Surrogate-model predictions

Formula, Symmetry, Case, Method, Remark, Result
wurtzite ZnO, -, S replacing O neighboring the C interstitial, ML-estimated HSE, shallow levels aren't counted, (0/+1) defect level below the bottom of the conduction band 0.68 eV
Cu2O, Pn-3m, H interstitial neighboring the K interstitial, ML-HSE, -, association energy (energy cost of separating the pair) for E_F = E_v + E_g/2 0.33 eV
wurtzite AlN, P63mc, La replacing Al neighboring Se replacing N, ML-HSE, shallow levels aren't counted, (-1/0) defect level above the top of the valence band 5.55 eV
wurtzite GaN, P63mc, "Co diffusing interstitially, neutral charge state", ML-predicted r²SCAN, -, migration barrier 0.7 eV